This document contains no calculations or measurements, only machine-learned estimates of what each named method would give. Some random noise has been added.

For Hf-ended aluminium diboride-type HfB2(0001) coated with Al(111), with 1.0e15 N atoms per square centimetre at the boundary (remark: this method has passed no lab check, and failed one on pairs that react), the estimated r2SCAN+rVV10 work of separation (relaxed, with the impurity staying on whichever surface gives the lower energy) is 2.6 J/m2.
Our estimated r2SCAN estimate of the best-site segregation energy for the Cu interstitial at the junction of amorphous Ga0.9Al0.1O1.5 and Si(001) (remark: an idealized interface; a learned potential made the glass) is -0.05 eV.
Note that the estimated HSE06 complex binding energy (sum of the two neutral formation energies minus that of the neutral pair) for the nearest-neighbour configuration of a single S interstitial and the Hf_i defect in WS2 (P63/mmc) is 1.3 eV.
The work of separation for a film of CuPd(110) on anti-anatase-type Mo2N(001) with N at a coverage of 0.17 ML at the interface (remark: not checked against measurements), according to estimated r2SCAN, is 2.0 J/m2.
Our estimated HSE06 estimate of the defect-defect binding energy for the Ge monovacancy paired with F substituting for O at nearest-neighbour distance in rutile GeO2 (remark: all defects neutral) is 4.3 eV.
Estimated HSE06 puts the association energy (energy released on pairing, with all species neutral) for a pair of adjacent defects in cubic BN comprising a single Ga atom replacing B and an extra Fe atom between lattice sites at 0.7 eV.
According to estimated r2SCAN, the relaxed adhesion energy (work per area to split the interface, minimized over which surface keeps the impurity) for the Au(001)-on-W2C(101) (ζ-Fe2N structure) interface carrying 4.7 atoms/nm² of B (remark: not checked against measurements) equals 1.48 J/m2.
Using estimated HSE06, we find that the defect binding energy (pair and separate parts all uncharged, positive means bound) for a single Co atom replacing Si and Zr substituting for Si side by side in SiGe, ordered as zinc blende (the real alloy is random) is about 1.0 eV.
